Estimated by a model fitted to DFT

Crystal  System  Method  Remark  Energy of the -1/-2 transition above the valence band top [eV]
baddeleyite (ZrO2)  In on Zr's site next to Re on Zr's site  ML-predicted HSE06  shallow levels aren't counted  4.94